Properties predicted by machine learning.

With ML-r2SCAN, we obtain for PbSr3O4 in No. 217 a modulus of rigidity of 50 GPa.